Neural-network predictions for materials that may not exist.

Ag2ZnSiTe2S2 (P1) (temperature: 300) was studied in ML-r²SCAN+rVV10, where its mean lattice thermal conductivity with one isotope of each element at 300 K by the Boltzmann equation in r2SCAN equals 0.71 W/(m K).

barium zincate (R-3m) (for T = 300 K) was studied in ML-r²SCAN, where its isotopically pure lattice thermal conductivity equals 5.7 W/(m K).

Al4Cl3PS3 (R-3m) (for T = 300 K) was studied in ML-r²SCAN+rVV10, where its isotopically pure lattice thermal conductivity equals 5.9 W/(m K).

RbTcO4 (I41/a) was studied in ML-r²SCAN, where its mean lattice thermal conductivity with one isotope of each element at 300 K by the Boltzmann equation in r2SCAN equals 0.80 W/(m K).